Properties predicted by machine learning (not first-principles results):

[ML-DFT (r2SCAN)] triclinic Ca₁₂In₆Ga₄Ag intermetallic (P1): free-carrier plasma frequency = 2.00 eV
[ML-r²SCAN+U] Ba2YPuO6 (I4/m): electron effective mass = 20.1 m0
[ML-r²SCAN+rVV10] amorphous Si₀.₇₁La₀.₂₇Zr₀.₀₂O₁.₈₆₅ (remark: a learned potential made the glass): formation energy = -3.22 eV/atom
[ML-DFT (r2SCAN)] Fe12Co2P7 (P42/n): estimated band gap E_g = 0.00 eV